Neural-network predictions (not first-principles results).

Task: estimate the ML-r2SCAN result for Rb4Na2Mo3F24 in R3 (remark: without LO-TO splitting).
Answer: highest Γ-point phonon frequency 697 cm-1

Q: What does ML-r2SCAN give for Pb4HfSn2TeO13 in Cm?
A: The heat of formation is -1.8 eV/atom.

Q: What does ML-r2SCAN+rVV10 with HSE06 band edges give for Bi3Se4(0001) (R-3m)/Th3Sb4(110) (I-43d) (remark: this method failed a lab check)?
A: The n-type Schottky barrier height is -0.1 eV.

Task: estimate the ML-r2SCAN+rVV10 with HSE06 band edges result for germanium selenide (100) (Pnma) with a strontium disulfide (112) (I4/mcm) overlayer.
Answer: valence band offset (film relative to the substrate) 0.0 eV

Task: estimate the ML model of the study of adsorption in HSE06+D4 (starting from r2SCAN's structures) result for the (010) Zn3MoO6 surface in Pban.
Answer: energy of adsorption of fluorine from D4-corrected HSE06 1.4 eV

Task: estimate the ML-r2SCAN result for Hf6WO6N6 in R-3.
Answer: εs 30

Q: What does ML-r2SCAN+rVV10 give for the strontium orthotitanate (001) (I4/mmm)/ZnSn(20-21) (P6/mmm) interface, lattice match 4 (remark: this method failed a lab check)?
A: The interface separation energy is 0.8 J/m^2.

Q: What does ML-r2SCAN give for amorphous SiO2/HfO2 with a mixed-oxide dipole layer (75% Tb, 25% Pm) (remark: a learned potential made the glass; this method failed a lab check; the HfO2 is largely crystalline)?
A: The ΔVT is -0.45 V.